Machine-learning estimates, not calculations

| formula | space group | system | method | remark | transition level above valence band (+1/0) [eV] |
|---|---|---|---|---|---|
| beta-Ga2O3 | #12 | Li_Ga-Ba_Ga associate | surrogate DFT-HSE06 | shallow levels aren't counted | 1.05 |